A fitted model's guesses for materials that may not exist.

Q: What does ML-r2SCAN give for Cs₂TiGe₃O₉ [R3]?
A: The C13 is 32 GPa.

Q: What does ML-r2SCAN give for Ti₅Co₆In [Immm]?
A: The maximum ρλ over the transport axes is 29.9 ×10⁻¹⁶ Ω m².

Task: estimate the ML-r2SCAN result for Mg₂ZnO₃ [Cmc2₁].
Answer: electronic polarizability α_e 7.0 Å³ per formula unit

Task: estimate the ML-r2SCAN result for ZnY₂GeN₄ [I4̄2m].
Answer: birefringence Δn 0.065

Q: What does ML-r2SCAN shifted to the HSE06 gap give for RhIrSb₂Se₂ [P2₁]?
A: The index of refraction at 589 nm is 5.25.

Task: estimate the ML-r2SCAN result for BaSc₂Si₂ [Cmcm].
Answer: imaginary dielectric function ε_2 (interband only) at 0.75 eV 17.5

Q: What does ML-r2SCAN give for La₂O₃CuGa₄ [P4̄m2]?
A: The cohesive energy per atom is 4.98 eV/atom.

Q: What does ML-r2SCAN+rVV10 give for CsCe₄Cu₅SnRh₅ [Cmcm]?
A: The DOS at the Fermi level is 0.82 per eV per atom.